{"formula": "Ag2SiSe2S", "sg": "Cmc21", "xc": "ML-G0W0 with spin-orbit coupling", "estimated bandgap energy [eV]": 1.93}
{"formula": "Sn₂V₁₂HfO₂₄", "sg": "Cm", "xc": "ML-DFT-HSE06", "estimated bandgap energy [eV]": 1.85}
{"formula": "BiZn₆Ag₆", "sg": "Immm", "xc": "ML-DFT-HSE06", "estimated bandgap energy [eV]": 0.00}
{"formula": "MoPa₈Sc₂Ba₁₀O₃₅", "sg": "P2₁", "xc": "ML-DFT-HSE06", "estimated bandgap energy [eV]": 2.15}
{"formula": "BiLaSr₂O₆", "sg": "C2/m", "xc": "ML-DFT-HSE06", "estimated bandgap energy [eV]": 3.47}
{"formula": "Mg2OS", "sg": "I-42d", "xc": "ML-DFT-HSE06", "estimated bandgap energy [eV]": 4.13}
{"formula": "Co₂CuSb₂", "sg": "I4/mmm", "xc": "ML-DFT-HSE06", "estimated bandgap energy [eV]": 0.00}
{"formula": "C₁₈H₂₀NbN₄O₆", "sg": "P1̄", "xc": "ML-DFT-HSE06", "estimated bandgap energy [eV]": 2.49}
{"formula": "NpLiCsSe₃", "sg": "Cmcm", "xc": "ML-DFT-HSE06", "estimated bandgap energy [eV]": 2.10}
{"formula": "NOAsF₆", "sg": "I4/mmm", "xc": "ML-DFT-HSE06", "estimated bandgap energy [eV]": 4.86}
{"formula": "Na2MnCdF6", "sg": "Fm-3m", "xc": "ML-DFT-HSE06", "estimated bandgap energy [eV]": 3.36}
{"formula": "AlAuTe₂", "sg": "Ibam", "xc": "ML-DFT-HSE06", "estimated bandgap energy [eV]": 1.41}
{"formula": "TlCaFrF₆", "sg": "Imma", "xc": "ML-DFT-HSE06", "estimated bandgap energy [eV]": 5.02}
{"formula": "PtCrP₂", "sg": "R3̄m", "xc": "ML-DFT-HSE06", "estimated bandgap energy [eV]": 0.00}
{"formula": "TeSeO₄", "sg": "C2/c", "xc": "ML-DFT-HSE06", "estimated bandgap energy [eV]": 4.00}
{"formula": "ZrF₅", "sg": "C2/c", "xc": "ML-DFT-HSE06", "estimated bandgap energy [eV]": 4.76}
{"formula": "MgAl2SiP4", "sg": "Pc", "xc": "ML-GW (G0W0@r2SCAN)", "estimated bandgap energy [eV]": 2.78}
{"formula": "Al₂Sr₃O₆", "sg": "R3̄m", "xc": "ML-DD-RSH-CAM with spin-orbit coupling", "estimated bandgap energy [eV]": 6.74}
{"formula": "In₂GeSe", "sg": "P4̄m2", "xc": "ML-DFT-HSE06", "estimated bandgap energy [eV]": 0.26}
{"formula": "C₂₀H₂₀CoN₆O₁₀", "sg": "P1̄", "xc": "ML-DFT-HSE06", "estimated bandgap energy [eV]": 3.45}
{"formula": "CsLuO2", "sg": "I-42d", "xc": "ML-GW (G0W0@r2SCAN)", "estimated bandgap energy [eV]": 5.32}
{"formula": "CrFeCa₂PO₃", "sg": "P4/nmm", "xc": "ML-DFT-HSE06", "estimated bandgap energy [eV]": 0.47}
{"formula": "Bi₃Hg₃AlK₆Se₁₀", "sg": "P6₃mc", "xc": "ML-DFT-HSE06", "estimated bandgap energy [eV]": 1.63}
{"formula": "HfCd3Ag6S5Br8", "sg": "Cmc21", "xc": "ML-HSEsol", "estimated bandgap energy [eV]": 2.14}
{"formula": "ZnBa₁₅O₄F₂₄", "sg": "Cm", "xc": "ML-PBE0", "estimated bandgap energy [eV]": 5.58}
{"formula": "RbCsSbF₅", "sg": "Cmcm", "xc": "ML-DFT-HSE06", "estimated bandgap energy [eV]": 6.06}
{"formula": "MoPdSr₂O₆", "sg": "C2/m", "xc": "ML-DFT-HSE06", "estimated bandgap energy [eV]": 2.35}
{"formula": "Sn₂ZnSrBa₂", "sg": "R3m", "xc": "ML-DFT-HSE06", "estimated bandgap energy [eV]": 0.00}
{"formula": "Sn₃Sc₂TeO₁₂", "sg": "Cmm2", "xc": "ML-DFT-HSE06", "estimated bandgap energy [eV]": 3.49}
{"formula": "BaCaGaSnN", "sg": "P21/m", "xc": "ML-DFT-HSE06", "estimated bandgap energy [eV]": 0.12}
{"formula": "GaInTe₃", "sg": "Cm", "xc": "ML-DFT-HSE06", "estimated bandgap energy [eV]": 0.90}
{"formula": "BeSiAl2O6", "sg": "I41/amd", "xc": "ML-DFT-HSE06", "estimated bandgap energy [eV]": 7.79}